Estimates from a network trained on simulations for real and hypothetical materials (not first-principles results)

With ML-HSE06, we obtain for K2PbCr2O8 (R-3m) an electronic part of the relative permittivity (ε_el) of 3.55.
With ML-HSE06, we obtain for PaAuCsSe3 (Cmcm) an electronic part of the relative permittivity (ε_el) of 5.95.
With ML-r²SCAN, we obtain for La2SiO4 (Pc) an electronic part of the relative permittivity (ε_el) of 5.65.
With ML-HSE06, we obtain for GeTe2F12 (Pnnm) an electronic part of the relative permittivity (ε_el) of 2.21.
Calculations on Ba3BeMo2Ir2O12 (Cm) with ML-HSE06 yield an electronic part of the relative permittivity (ε_el) of 6.46.
Calculations on SrHfN2 (Pnma) with ML-r²SCAN yield an electronic part of the relative permittivity (ε_el) of 6.29.
Calculations on ordered Mg0.4Cd0.6Se (I-4m2) with ML-r2SCAN and r2SCAN+rVV10 yield an electronic part of the relative permittivity (ε_el) of 5.40.
With ML-r²SCAN, we obtain for K3TaO4 (Pnma) an ε_∞ (r2SCAN) of 2.56.